Crystal; Symmetry; Case; Theory; ΔE_ads of H (HSE06-D4) [eV]
LiTiO(AsO4); P21/c; (11-2) surface; an ML model of the study of adsorption in HSE06+D4 (starting from r²SCAN+rVV10's structures); -0.38
Ni2Ta2C; P6_3/mmc, No. 194; (0001) facet; an ML model of the study of adsorption in HSE06+D4 (starting from r²SCAN's structures); -0.98